compound & symmetry & system & method & remark & IP [eV] \\
\hline
C$_6$DyGaN$_6$ & P6$_3$/mmc & (10-10) slab, from the bulk band edges & ML-DFT-r2SCAN & 4f levels left out & 8.24 \\